ML-r2SCAN meta-GGA predicts that Sc2Zr4N3 [P42/mnm] has an estimated energy band gap of 0.0 eV.
ML-r2SCAN meta-GGA predicts that tetragonal Nb₃Mn₂Zn [P4/mmm] has a free-carrier plasma frequency of 3.4 eV.